A fitted model's guesses (not calculations)

ML-r²SCAN+rVV10 predicts that the Ag(100)/Sb2Te3 monolayer junction has an unrelaxed interfacial cleavage energy of 0.85 J/m².